Approximate values from a learned model for possibly hypothetical materials (not first-principles results).

ML-r2SCAN predicts that Lu3NiAlSe7 in P63 has a bulk modulus B_0 of 56 GPa.
ML-r2SCAN predicts that Ru4NiGa2 in R-3m has a shear modulus of 100 GPa.
ML-r2SCAN predicts that La4O3N in Pm-3m has a shear modulus of 71 GPa.
ML-r2SCAN+rVV10 gives KCaTaS4 in P21/m a heat of formation of -1.64 eV/atom.
ML-r2SCAN gives CuS on Cd2SeTe(001) an interfacial energy γ of 0.41 J m⁻².
ML-r2SCAN+rVV10 predicts that amorphous 88CaO–12ZrO2 (mol%) (remark: a learned potential made the glass) has a density of 3.22 g/cm3.
ML-B3LYP predicts that Ni2Ir in Fm-3m has a heat of formation of 0.03 eV/atom.
ML-r2SCAN+rVV10 gives a-K48Se40Te12 (remark: a learned potential made the glass) an elastic modulus (E) of 20.4 GPa.
ML-r2SCAN with HSE06 band edges predicts that Si on P's site in SrP8 in P-1 (in the growth that favours it most) (remark: further charges may be stable) has a defect formation energy at mid-gap of 0.99 eV.
ML-r2SCAN with HSE06 band edges gives the AlN(000-1)–Ag3Sb interface (remark: this method failed a lab check) an n-type SBH of 3.91 eV.
ML-r2SCAN+rVV10 predicts that Cs4Si3Sb18P6S4 in Pc has an effective mass of a hole (m*_h) of 0.92 m0.
ML-r2SCAN+rVV10 gives rhombohedral PdCoO2(01-12)/orthorhombic Y3TaO7(010) (remark: this method failed a lab check) a work of separation of 1.21 J m⁻².
ML-r2SCAN+rVV10 predicts that MgZrSnO4 in P2_1/c has a heat of formation of -2.81 eV/atom.
ML-r2SCAN gives Sr2BiHfS6 in P21/c an estimated E_gap of 0.00 eV.
ML-r2SCAN gives Ca4Pt2Ga in R-3m a heat of formation of -0.75 eV/atom.
ML-HSE06 gives ZnHfTa2O8 in C2/c a heat of formation of -2.92 eV/atom.
ML-r2SCAN with HSE06's shift predicts that a-Ge39Ta22Te39 (remark: a learned potential made the glass; this method failed a lab check) has an estimated Tauc gap energy E_T of 1.10 eV.
ML-r2SCAN predicts that the SiGe(001)–Pd2Ga interface has an interfacial energy γ of 0.51 J m⁻².
ML-r2SCAN+rVV10 predicts that amorphous La67Hf25Zn8 oxide (remark: a learned potential made the glass) has a density of 6.99 g/cm3.
an ML model of the study of a defect (r2SCAN, against HSE06's band edges, with one trapped carrier's self-interaction removed) gives a magnesium dopant on an aluminum site (Mg_Al) in KAg2GaAl2O6 in P3m1 (remark: further charges may be stable) an E_form (mid-gap Fermi level, growth conditions favoring the defect) of 0.16 eV.
ML-r2SCAN with HSE06's shift predicts that amorphous 29.3Ta2O5–35.4TiO2–28.6SiO2–6.8La2O3 (mol%) (remark: a learned potential made the glass; this method failed a lab check) has an estimated Tauc gap energy E_T of 4.45 eV.
ML-r2SCAN predicts that Ta2AlB2 in P4/mbm has an estimated E_gap of 0.00 eV.
ML-r2SCAN predicts that NpAu2Si2 in I4/mmm has an intrinsic resistivity at 300 K of 36.0 μΩ cm.
ML-r2SCAN predicts that ScPtZn in Cmcm has an intrinsic resistivity at 300 K of 16.0 μΩ cm.
ML-r2SCAN with hybrid band edges gives the amorphous Si0.9Ta0.1O1.76N0.2/GaN insulator-semiconductor interface (remark: a learned potential made the glass; this method failed a lab check) a conduction band lineup (Si0.9Ta0.1O1.76N0.2 measured from GaN) of 3.14 eV.
ML-r2SCAN+rVV10 with HSE06 band edges gives N on Te's site in Cd4Te3Se in P-43m (in the growth that favours it most) (remark: further charges may be stable) a defect formation energy at mid-gap of 2.83 eV.
ML-r2SCAN+rVV10 with HSE06 band edges gives the K(110)/Nb2O5(111) interface an n-type SBH of 0.23 eV.
ML-r2SCAN+rVV10 gives amorphous 56SiO2–44HfO2 (mol%) (remark: a learned potential made the glass) an energy of formation of -3.25 eV/atom.
ML-HSE06 gives a-Sb13Ge4Se83 (remark: a learned potential made the glass) an estimated electronic band gap ignoring tail states of 1.81 eV.
ML-r2SCAN gives Ti5PdZn4 in Pmmm a shear modulus of 56 GPa.
ML-r2SCAN gives the Ti6ON2(0001) surface in P-31m a WF of 4.38 eV.
ML-r2SCAN gives In3ScO6 in R-3 an electronic dielectric constant of 4.18.